# Approximate values from a learned model

orthorhombic La₇GeP₅ (Cmcm) | ML-r2SCAN+rVV10 | resistivity times mean free path along best axis: 30.7 ×10⁻¹⁶ Ω m²
Ca3YP3 (Pnma) | ML-r2SCAN+rVV10 | hole mass (along c): 0.95 m_e
tetragonal Y₂Zn₅Al₃ (P4̄m2) | ML-r2SCAN | interband ε2 (0.5 eV): 42.7
tetragonal IrMn₃ (P4/nmm) | ML-r2SCAN | mean interband ε2 from 800 to 2500 nm: 28.8